Output of a DFT surrogate for real and hypothetical materials (not first-principles results).

Sr2ZrV2Ga2Te2O17 (P-31c); ML-HSE06; estimated energy gap: 2.9 eV
SnCrO3 (P63/mcm); ML-HSE06; estimated energy gap: 2.0 eV